# Estimates from a network trained on simulations for possibly hypothetical materials (not first-principles results)

two-layer Pd₃GaTe₆ slab by ML-r²SCAN+rVV10 (remark: this method failed a lab check) → work of separation 0.548 J/m²
bilayer CuSb2S4 by ML-r²SCAN+rVV10 (remark: this method failed a lab check) → work of separation 0.381 J/m²
bilayer NbNi2Te2 by ML-r²SCAN+rVV10 (remark: this method failed a lab check) → work of separation 0.376 J/m²
two-layer Ce₃Te₄Cl slab by ML-r²SCAN+rVV10 (remark: this method failed a lab check) → work of separation 0.331 J/m²
two-layer ScPTe₄ slab by ML-r²SCAN+rVV10 (remark: this method failed a lab check) → work of separation 0.308 J/m²
two-layer Zn₂Al₂Te₅ slab by ML-r²SCAN+rVV10 (remark: this method failed a lab check) → work of separation 0.265 J/m²
two-layer ThNCl slab by ML-r²SCAN+rVV10 (remark: this method failed a lab check) → work of separation 0.422 J/m²
two-layer CrOBr slab by ML-r²SCAN+rVV10 (remark: this method failed a lab check) → work of separation 0.251 J/m²
bilayer ScNbSe4 by ML-r²SCAN+rVV10 (remark: this method failed a lab check) → work of separation 0.316 J/m²
two-layer NbTcTe₄ slab by ML-r²SCAN+rVV10 (remark: this method failed a lab check) → work of separation 0.348 J/m²
two-layer Lu₂CI₂ slab by ML-r²SCAN+rVV10 (remark: this method failed a lab check) → work of separation 0.252 J/m²
two-layer V₂AgS₄ slab by ML-r²SCAN+rVV10 (remark: this method failed a lab check) → work of separation 0.438 J/m²
two-layer Tc₃As₄ slab by ML-r²SCAN+rVV10 (remark: this method failed a lab check) → work of separation 0.431 J/m²
two-layer NbRuTe₄ slab by ML-r²SCAN+rVV10 (remark: this method failed a lab check) → work of separation 0.372 J/m²
bilayer SrHBr by ML-r²SCAN+rVV10 (remark: this method failed a lab check) → work of separation 0.320 J/m²
two-layer KC₂H₃O₃ slab by ML-r²SCAN+rVV10 (remark: this method failed a lab check) → work of separation 0.223 J/m²
bilayer ZnBi2O4 by ML-r²SCAN+rVV10 (remark: this method failed a lab check) → work of separation 0.448 J/m²
bilayer ZnI2 by ML-r²SCAN+rVV10 (remark: this method failed a lab check) → work of separation 0.189 J/m²
two-layer Li₂WS₄ slab by ML-r²SCAN+rVV10 (remark: this method failed a lab check) → work of separation 0.179 J/m²
two-layer FeGeSe₃ slab by ML-r²SCAN+rVV10 (remark: this method failed a lab check) → work of separation 0.283 J/m²
bilayer Sb2Se2S by ML-r²SCAN+rVV10 (remark: this method failed a lab check) → work of separation 0.297 J/m²
two-layer NbCoTe₂ slab by ML-r²SCAN+rVV10 (remark: this method failed a lab check) → work of separation 0.372 J/m²
bilayer HfTiS4 by ML-r²SCAN+rVV10 (remark: this method failed a lab check) → work of separation 0.291 J/m²
two-layer LuTe₃ slab by ML-r²SCAN+rVV10 (remark: this method failed a lab check) → work of separation 0.391 J/m²
two-layer NbReCl₄ slab by ML-r²SCAN+rVV10 (remark: this method failed a lab check) → work of separation 0.231 J/m²
two-layer PbSb₂I₄ slab by ML-r²SCAN+rVV10 (remark: this method failed a lab check) → work of separation 0.208 J/m²
two-layer CaBr₂ slab by ML-r²SCAN+rVV10 (remark: this method failed a lab check) → work of separation 0.173 J/m²
two-layer HfTe₂ slab by ML-r²SCAN+rVV10 (remark: this method failed a lab check) → work of separation 0.310 J/m²
bilayer FeI3 by ML-r²SCAN+rVV10 (remark: this method failed a lab check) → work of separation 0.215 J/m²
two-layer LiI slab by ML-r²SCAN+rVV10 (remark: this method failed a lab check) → work of separation 0.187 J/m²
bilayer NbOBr2 by ML-r²SCAN+rVV10 (remark: this method failed a lab check) → work of separation 0.226 J/m²
two-layer CsHg₅Cl₁₁ slab by ML-r²SCAN+rVV10 (remark: this method failed a lab check) → work of separation 0.375 J/m²